Neural-network predictions for real and hypothetical materials

When triclinic AlKAs<sub>2</sub>O<sub>7</sub> in P-1 is calculated with ML-HSE06 with spin-orbit coupling where it matters, over all directions, the effective mass of electrons is 0.5 m_e. We ran ML-HSE06 on monoclinic BiAg<sub>6</sub>Gd<sub>2</sub>La<sub>3</sub>O<sub>12</sub> in Cm and found that its predicted E<sub>gap</sub> is 3.1 eV. We ran ML-r2SCAN+rVV10 on rhombohedral NaScO<sub>2</sub>(10-14) deposited on orthorhombic MoO<sub>3</sub>(100) (remark: this method failed a lab check) and found that its work of separation W<sub>sep</sub> is 0.4 J/m^2. When amorphous Ge<sub>40</sub>Si<sub>32</sub>Sb<sub>4</sub>Se<sub>24</sub> (at.%) is calculated with ML-r2SCAN+D3 (remark: a learned potential made the glass), the formation energy E<sub>f</sub> is -0.1 eV atom⁻¹. When Ho on Na's site in NaPbB5O9 in P21/c is calculated with ML-HSE06 (remark: further charges may be stable; 4f levels left out), the transition level ε(0/-1) measured from the VBM is 5.3 eV. When tetragonal HfCdLi<sub>2</sub>F<sub>8</sub> in I-4 is calculated with ML-r2SCAN, the E<sub>form</sub> is -3.5 eV atom⁻¹. When orthorhombic Nb<sub>3</sub>S<sub>4</sub> in Pnnm is calculated with ML-r2SCAN+rVV10, the K<sub>0</sub> is 121 GPa. When a calcium antisite on the uranium site in orthorhombic UCuCa<sub>2</sub>S<sub>5</sub> in Cmc2<sub>1</sub> is calculated with ML-HSE06 (remark: further charges may be stable), the transition level ε(0/-1) measured from the VBM is 0.2 eV. When amorphous Si56La36Al8 oxynitride with 5% N is calculated with ML-r2SCAN (remark: a learned potential made the glass), the ε(0) is 12. When HgS in P6222 is calculated with ML-r2SCAN+rVV10, the isotopically pure average lattice thermal conductivity at 300 K (r2SCAN, BTE) is 1.5 W/(m K). We ran ML-r2SCAN on glassy aluminum silicon oxynitride (Si/(Al+Si) = 0.12, N/(N+O) = 0.4) (remark: a learned potential made the glass) and found that its ε(0) is 9. We ran ML-HSE06 on Ag vacancy in Ag2CdSnTeSe3 in Cm (remark: further charges may be stable) and found that its transition level ε(0/-1) measured from the VBM is 0.1 eV.